Surrogate-model predictions

crystal; symmetry; system; theory; remark; result
rutile SnO2; P42/mnm; N on O's site next to interstitial H; ML-estimated HSE06; shallow levels aren't counted; charge-state transition level (+1/+5) under the CBM 2.39 eV
gallium nitride (GaN); -; O-Ag pair (O_{N}–Ag_{Ga}); ML-predicted HSE06; shallow levels aren't counted; charge-state transition level (-1/0) under the CBM 2.07 eV
ferroelectric orthorhombic hafnium oxide; -; Fe-P pair (Fe_{i}–P_{Hf}); ML-estimated HSE06; shallow levels aren't counted; charge-state transition level (-3/-1) under the CBM 1.05 eV
carbon (C); Fd-3m; Cl-Mg pair (Cl_{i}–Mg_{C}); ML-HSE06; shallow levels aren't counted; charge-state transition level (+1/+2) under the CBM 5.17 eV
HZO (HfZrO4); Pc; K-Al pair (K_{i}–Al_{Hf}), ordered mixed crystal; ML-predicted HSE06; shallow levels aren't counted; charge-state transition level (-2/0) under the CBM 0 eV
monoclinic gallium oxide; -; Cr-Zn pair (Cr_{i}–Zn_{Ga}); ML-HSE06; shallow levels aren't counted; charge-state transition level (+2/+3) under the CBM 3.89 eV
zirconium silicate (ZrSiO4); I41/amd; Li-Sr pair (Li_{i}–Sr_{Zr}); ML-HSE06; shallow levels aren't counted; charge-state transition level (-1/+1) under the CBM 5.68 eV
tungstenite (tungsten disulfide); P63/mmc; Li-vacancy pair (Li_{i}–V_{S}); ML-HSE06; shallow levels aren't counted; charge-state transition level (0/+1) under the CBM 1.05 eV
IGZO (InGaZnO4); P2/m; O-Na pair (O_{i}–Na_{In}), ordered mixed crystal; ML-predicted HSE06; shallow levels aren't counted; charge-state transition level (-1/0) under the CBM 2.04 eV
alpha-Al2O3; R-3c; Re on Al's site next to interstitial Cu; estimated HSE06; shallow levels aren't counted; charge-state transition level (-1/0) under the CBM 1.54 eV
3C-SiC; F-43m, cubic; Be in an interstitial position complexed with Mn at the C position; estimated HSE06; shallow levels aren't counted; charge-state transition level (+2/+3) under the CBM 2 eV
aluminum nitride (AlN); -; Ga-As pair (Ga_{Al}–As_{N}); ML-predicted HSE06; shallow levels aren't counted; charge-state transition level (+2/+3) under the CBM 5.12 eV
zinc-blende GaAs; F-43m; F on As's site next to Sn on Ga's site; ML-predicted HSE06; shallow levels aren't counted; charge-state transition level (+1/+3) under the CBM 1.3 eV
germanium (Ge); -; Mg-Be pair (Mg_{Ge}–Be_{Ge}); estimated HSE06; shallow levels aren't counted; charge-state transition level (-3/-2) under the CBM 0.34 eV
α-quartz silica; -; Li-O pair (Li_{i}–O_{Si}); ML-predicted HSE06; shallow levels aren't counted; charge-state transition level (+1/+2) under the CBM 7.05 eV
cubic scandium oxide; -; N-Ca pair (N_{i}–Ca_{Sc}); ML-HSE06; shallow levels aren't counted; charge-state transition level (-4/-3) under the CBM 0.93 eV